Machine-learning estimates, not calculations

Within ML-predicted r²SCAN+rVV10, P4/mbm YB4(100) on P6422 TaSi2(10-11) is found to have a work of interfacial separation of 2.4 J m⁻².

Within ML-predicted r²SCAN+rVV10, Y2C3 (100) on top of ErMg (100) is found to have a work of interfacial separation of 2.7 J m⁻².

Within ML-predicted r²SCAN+rVV10, CuGaSe2 (110) on top of PbTi3O7 (100) is found to have a work of interfacial separation of 0.7 J m⁻².

LaSb (100) on top of hexagonal MoS2 (0001) was studied in ML-predicted r²SCAN+rVV10 (remark: this method failed a lab check: work of separation), where its work of interfacial separation equals 0.4 J m⁻².

Within ML-predicted r²SCAN+rVV10, TaNi2 (110) on top of Mg (0001) is found to have a work of interfacial separation of 2.7 J m⁻².

the Ce (001)/MgSiN2 (100) interface was studied in ML-predicted r²SCAN+rVV10 (remark: this method failed its lab check), where its work of separation (WoS) equals 2.1 J m⁻².

Within ML-predicted r²SCAN+rVV10, Fm-3m TiC(100) on P212121 BeO2H2(011) (remark: this method failed a lab check: work of separation) is found to have a work of interfacial separation of 0.5 J m⁻².

P63/mmc Hf3Al3C5(0001) on F-43m GaN(111)A was studied in ML-predicted r²SCAN+rVV10 (remark: this method failed a lab check: work of separation), where its work of interfacial separation equals 3.4 J m⁻².

Sc2C (0001) on top of Si2N2O (010) was studied in ML-predicted r²SCAN+rVV10 (remark: this method failed a lab check: work of separation), where its work of interfacial separation equals 3.1 J m⁻².

LaCu2 (10-11) on top of NbIr (101) was studied in ML-predicted r²SCAN+rVV10, where its work of interfacial separation equals 2.9 J m⁻².

Ba2PdF6 (100) on top of Ag3PO4 (100) was studied in ML-predicted r²SCAN+rVV10, where its work of interfacial separation equals 0.9 J m⁻².

PrB6 (111) on top of TaO2 (100) was studied in ML-predicted r²SCAN+rVV10, where its work of interfacial separation equals 1.6 J m⁻².

Within ML-predicted r²SCAN+rVV10, YbIn (111) on top of La4Ti3O12 (0001) (remark: this method failed a lab check: work of separation) is found to have a work of interfacial separation of 1.8 J m⁻².

Within ML-predicted r²SCAN+rVV10, Y2C (0001) on top of Ba5Nb4O15 (0001) (remark: this method failed a lab check: work of separation) is found to have a work of interfacial separation of 1.7 J m⁻².

TaO2 (100) on top of Ag2F (10-10) was studied in ML-predicted r²SCAN+rVV10, where its work of interfacial separation equals 1.5 J m⁻².

Within ML-predicted r²SCAN+rVV10, Ti3AlC (110) on top of Al (100) is found to have a work of interfacial separation of 3.9 J m⁻².

P4mm PbTiO3(100) on Cmc21 K2Se3(110) was studied in ML-predicted r²SCAN+rVV10, where its work of interfacial separation equals 0.5 J m⁻².

Within ML-predicted r²SCAN+rVV10, hexagonal La (0001) on top of ScAl3N4 (010) [wurtzite (11-20)] (remark: this method failed a lab check: work of separation) is found to have a work of interfacial separation of 1.9 J m⁻².

Li (100) on top of Nb3Ge (110) was studied in ML-predicted r²SCAN+rVV10, where its work of interfacial separation equals 2.1 J m⁻².

Within ML-predicted r²SCAN+rVV10, ZrSi (001) on top of Mo (111) is found to have a work of interfacial separation of 3.5 J m⁻².

ScSe (100) on top of Cu2CdSiTe4 (103) was studied in ML-predicted r²SCAN+rVV10 (remark: this method failed a lab check: work of separation), where its work of interfacial separation equals 0.7 J m⁻².

P63/mmc MoS2(0001) on Pm-3m CsPbBr3(110) was studied in ML-predicted r²SCAN+rVV10, where its work of interfacial separation equals 0.2 J m⁻².

Within ML-predicted r²SCAN+rVV10, Ni (110) on top of TaRu (110) is found to have a work of interfacial separation of 5.2 J m⁻².

Within ML-predicted r²SCAN+rVV10, ScPt (110) on top of Nd2O2Se (01-11) (remark: this method failed a lab check: work of separation) is found to have a work of interfacial separation of 1.2 J m⁻².

Within ML-predicted r²SCAN+rVV10, HfGe2 (010) on top of ThP (100) is found to have a work of interfacial separation of 1.7 J m⁻².

Cu2GeTe3 (101) on top of cubic C (111) was studied in ML-predicted r²SCAN+rVV10 (remark: this method failed a lab check: work of separation), where its work of interfacial separation equals 2.7 J m⁻².

TiSi2 (010) [Fddd] on top of Fe3Al2Si3 (001) was studied in ML-predicted r²SCAN+rVV10 (remark: this method failed a lab check: work of separation), where its work of interfacial separation equals 3.3 J m⁻².

Within ML-predicted r²SCAN+rVV10, Pm-3m ZrRh3(110) on P4/mmm NbIr(110) is found to have a work of interfacial separation of 5.3 J m⁻².

Ru2B3 (10-11) on top of Ti2GaN (10-11) was studied in ML-predicted r²SCAN+rVV10, where its work of interfacial separation equals 4.7 J m⁻².

SrHg (100) on top of Ru (0001) was studied in ML-predicted r²SCAN+rVV10, where its work of interfacial separation equals 2.4 J m⁻².

R-3m Bi(01-15) on Fd-3m LuRh2(111) was studied in ML-predicted r²SCAN+rVV10, where its work of interfacial separation equals 2 J m⁻².

NiAs (10-10) on top of Bi2Ru2O7 (110) was studied in ML-predicted r²SCAN+rVV10, where its work of interfacial separation equals 1.5 J m⁻².